According to an ML model of the study of adsorption in HSE06 (starting from r²SCAN's structures), a (130) slab of BCuPt<sub>2</sub> (Immm, #71) has an adsorption energy of NH3 by HSE06 of -1.16 eV. According to an ML model of a dielectric-dependent hybrid + spin-orbit coupling, the junction between β-Al$_{0.5}$In$_{0.25}$Ga$_{1.25}$O$_{3}$ and β-(Al$_{x}$Ga$_{1-x}$)$_{2}$O$_{3}$ (x = 0.75), coherently strained to (001)-oriented β-Al$_{0.75}$In$_{0.5}$Ga$_{0.75}$O$_{3}$ (remark: this method failed a lab check) has an electron barrier from the first layer into the second of 0.98 eV. According to ML-RPBE, the (210) face of rhodium cobalt arsenide (RhCoAs) (No. 62) has an adsorption energy of OH by RPBE of 0.15 eV. According to ML-r²SCAN, B$_{2}$PuSc$_{7}$Se$_{6}$ (No. 10) has a bulk modulus of 82 GPa. At the ML-RPBE level, the (011) face of Na-Pt-Fe-Sn compound Na$_{2}$PtFeSn$_{2}$ (No. 14) shows an adsorption energy of H by RPBE of -0.28 eV. According to ML-r²SCAN+rVV10, CaCs$_{4}$H$_{4}$S (No. 87) has a mean electron effective mass of 0.77 electron masses. According to ML-r²SCAN with hybrid band edges, the BO$_{0.91}$N$_{0.39}$/monolayer molybdenum disulfide interface (remark: a learned potential made the glass; this method failed a lab check) has an electron barrier of 3.25 eV. At the ML-r²SCAN+rVV10 level, the (0001) surface of YAsO3 (P6322) shows an ionization potential of 5.90 eV.